Rough figures, taken from calculations and perturbed at random.

When In_Sn-Ga_Sn in tetragonal rutile SnO2 is treated with approximate r²SCAN, the binding energy E_b (isolated defects minus complex) for (Ga_Sn-In_Sn)′′ formed from Ga_Sn′ + In_Sn′ is about -0.2 eV.
The approximate HSE functional places the binding energy E_b (isolated defects minus complex) for n-type limit, E_F = E_c for Hf on Zr's site next to La on Zr's site in monoclinic ZrO2 (P21/c) at about -0.29 eV.
When vanadium replacing Si paired with Mg replacing Si in 4H-SiC (P63mc, no. 186) is treated with approximate HSE, the binding energy E_b (isolated defects minus complex) for (Mg_Si-vanadium_Si)^{×} formed from Mg_Si′ + vanadium_Si^{•} is 1.03 eV.
For a system consisting of V_B-Mg_B in h-BN (remark: Mg_B–v_B(-3) may not be converged; Mg_B–v_B can rearrange into a lower defect; v_B can rearrange into a lower defect), the approximate HSE binding energy E_b (isolated defects minus complex) for (Mg_B-V_B)′′′ formed from Mg_B′ + V_B′′ is about 1.05 eV.
Q: What is the approximate PBE0 binding energy E_b (isolated defects minus complex) for (H_i-H_i)^{••} formed from H_i^{•} + H_i^{•} for H_i-H_i in rutile SnO2? A: about -0.43 eV.
For the binding energy E_b (isolated defects minus complex) for (Zr_La-H_i)′′ formed from Zr_La′ + H_i′ for H_i-Zr_La in hexagonal La2O3, the approximate HSE value is 0.26 eV.
The approximate HSE value of the binding energy E_b (isolated defects minus complex) for p-type limit, E_F = E_v for C_i-B_C in 4H-SiC (remark: B_C–C_i(+3) has rearranged away from the named sites) is 5.35 eV.
What does approximate r²SCAN give for the binding energy E_b (isolated defects minus complex) for (Ge_Si-V_N)^{•} formed from Ge_Si^{×} + V_N^{•} of V_N-Ge_Si in β-Si3N4? 0.96 eV.
In the approximate r²SCAN description of O_i-Mg_Si in beta-Si3N4 (P63/m, no. 176) (remark: the host may rearrange around Mg_Si–O_i(-4); Mg_Si–O_i(-4) may not be converged; Mg_Si–O_i can rearrange into a lower defect; the host may rearrange around O_i(-2)), the binding energy E_b (isolated defects minus complex) for (Mg_Si-O_i)′′′′ formed from Mg_Si′′ + O_i′′ is about -1.02 eV.
The value we adopt for the approximate r²SCAN binding energy E_b (isolated defects minus complex) for (Ca_Al-V_Al)′′′ formed from Ca_Al′ + V_Al′′ of V_Al-Ca_Al in sapphire (Al2O3) (remark: Ca_Al–v_Al can rearrange into a lower defect; v_Al can rearrange into a lower defect) is about 0.22 eV.
For N on O's site next to Si on Ge's site in alpha-quartz GeO2 (P3121), approximate r²SCAN gives the binding energy E_b (isolated defects minus complex) for (N_O-Si_Ge)^{•} formed from N_O^{•} + Si_Ge^{×} as about -0.3 eV.
Checked the approximate r²SCAN binding energy E_b (isolated defects minus complex) for (Zr_In-O_i)^{•} formed from Zr_In^{•} + O_i^{×} for O_i-Zr_In in bixbyite In2O3 and got 0.9 eV.
If approximate HSE is used for Ge_Ga-Be_Ga in beta-Ga2O3, the resulting binding energy E_b (isolated defects minus complex) for (Be_Ga-Ge_Ga)^{×} formed from Be_Ga′ + Ge_Ga^{•} is about 0.46 eV.
The approximate PBE0 data give the binding energy E_b (isolated defects minus complex) for (Al_Ga-Ge_Ga)^{•} formed from Al_Ga^{×} + Ge_Ga^{•} for Ge_Ga-Al_Ga in β-Ga2O3 (C2/m, no. 12) as about -0.13 eV.
The short answer is that the approximate r²SCAN binding energy E_b (isolated defects minus complex) for (Ba_Hf-Nb_Hf)^{•} formed from Ba_Hf^{×} + Nb_Hf^{•} for Nb_Hf-Ba_Hf in monoclinic HfO2 (remark: the host may rearrange around Ba_Hf–Nb_Hf(+1); the host may rearrange around Ba_Hf(0)) is about 0.44 eV.
For the binding energy E_b (isolated defects minus complex) for (As_Si-F_i)′′ formed from As_Si′ + F_i′ for F_i-As_Si in quartz (SiO2) (P3221, no. 154) (remark: the host may rearrange around As_Si–F_i(-2); F_i can rearrange into a lower defect), the approximate PBE0 value is about -0.2 eV.
